# Values estimated by a neural network for materials that may not exist (not first-principles results)

Within ML-DFT (r2SCAN), amorphous 33.3B2O3-33.3TeO2-33.3SiO2 (mol%) (remark: a learned potential made the glass) is found to have a static dielectric constant ε_0 of 6.77. Within ML-DFT (r2SCAN), Mg2TiAg [Fm-3m] (remark: without LO-TO splitting) is found to have a maximum zone-center phonon frequency (no LO-TO splitting) of 270 1/cm. cubic ZrNb3C4 [Pm-3m, no. 221] was studied in ML-DFT (r2SCAN), where its ΔH_f equals -0.71 eV per atom. Within ML-r²SCAN+rVV10 with HSE06 band edges, the interface between Fe (110) and WO3 (010) is found to have a Φ_Bn of -0.10 eV. Within ML-DFT (r2SCAN), CuNb on amorphous Al2O3 (remark: a learned potential made the glass; this method failed a lab check) is found to have an effective work function of 3.98 eV. Within ML-DFT (r2SCAN), a neutral V_Zr center in hexagonal Hf3Zr2Pt3 [P6_3/mcm, no. 193] (Zr-rich limit) is found to have a ΔE_f of 2.74 eV. trigonal NaIn4B7 [P-3m1, no. 164] was studied in ML-DFT (r2SCAN), where its bulk resistivity at room temperature equals 10.6 μΩ-cm. monoclinic SrW2O4(NO4)2 [P2_1/c, no. 14] was studied in ML-DFT (r2SCAN), where its ΔH_f equals -1.67 eV per atom. Within ML-DFT (r2SCAN), Zr3Pb/a-HfO2 (remark: a learned potential made the glass; this method failed a lab check) is found to have an effective work function of 3.53 eV. LiNiNbO4 [P4122] was studied in ML-hybrid DFT (HSE06), where its high-frequency dielectric constant equals 4.00. tetragonal ordered RaTe0.5Se0.5 [P-4m2, no. 115] was studied in ML-r²SCAN+rVV10, where its G equals 14.6 GPa. Within ML-DFT (r2SCAN), amorphous Sn45Ga28Sb27 oxide (remark: a learned potential made the glass) is found to have a static dielectric constant ε_0 of 13.8.